Estimated by a model fitted to DFT

* Pm-3m LuPd(100) on R-3m MoB2(10-14): ML-estimated r²SCAN+rVV10 work of separation 3.4 J/m²
* I4/mmm MoSi2 (101) on an Immm RbO (011) substrate: ML-estimated r²SCAN+rVV10 (remark: this method failed a lab check: work of separation) work of separation 0.63 J/m²
* F-43m BN (110) on a F-43m LuNiSb (110) substrate: ML-estimated r²SCAN+rVV10 work of separation 1.42 J/m²
* P-6m2 WC (11-20) on an I4/mmm TiGa3 (101) substrate: ML-estimated r²SCAN+rVV10 work of separation 3.74 J/m²
* Pm-3m HoRh (110) on a Pnnm CrB4 (100) substrate: ML-estimated r²SCAN+rVV10 work of separation 4.29 J/m²
* Rh (111) coating on Ta-terminated TaN (10−12) (tungsten carbide structure): ML-estimated r²SCAN+rVV10 (remark: this method has passed no lab check, and failed one on pairs that react) work of separation 5.22 J/m²
* TiN(001) on Si-ended W5Si3(110) (W5Si3 structure): ML-estimated r²SCAN+rVV10 (remark: this method has passed no lab check, and failed one on pairs that react) work of separation 1.4 J/m²
* Immm Li2PdO2 (001) on a R-3m CuRhO2 (10-14) substrate: ML-estimated r²SCAN+rVV10 work of separation 0.9 J/m²
* Pm-3m KMgH3 (100) on a P41212 MgAs4 (100) substrate: ML-estimated r²SCAN+rVV10 work of separation 0.54 J/m²
* P63/mmc NbSe2 (0001) on a P-3m1 SrMg2N2 (0001) substrate: ML-estimated r²SCAN+rVV10 (remark: this method failed a lab check: work of separation) work of separation 1.02 J/m²
* P63/mcm Hf5Ge3(0001) on F-43m CdS(111)B: ML-estimated r²SCAN+rVV10 (remark: this method failed a lab check: work of separation) work of separation 2.68 J/m²
* Ag(001) on MgWO4(010) (wolframite structure): ML-estimated r²SCAN+rVV10 (remark: this method failed a lab check: a work of adhesion's change between two substrates) work of separation 0.58 J/m²
* Fd-3m SrPd2(111) on R-3c InBO3(10-11): ML-estimated r²SCAN+rVV10 (remark: this method failed a lab check: work of separation) work of separation 1.85 J/m²
* Cmce Ga (100) on a R-3m LaCuO2 (01-12) substrate: ML-estimated r²SCAN+rVV10 (remark: this method failed a lab check: work of separation) work of separation 0.86 J/m²
* I4/mcm Ta2Si (211) on a Fm-3m NbN (100) substrate: ML-estimated r²SCAN+rVV10 work of separation 2.83 J/m²
* Mg (0001) coating on Si-terminated Mo3Si (110) (A15 structure): ML-estimated r²SCAN+rVV10 (remark: this method has passed no lab check, and failed one on pairs that react) work of separation 2 J/m²